Output of a DFT surrogate for known or invented materials (not simulated directly)

When BaZn2N2 in P-3m1 is calculated with ML-r²SCAN, the bulk over shear modulus is 1.72.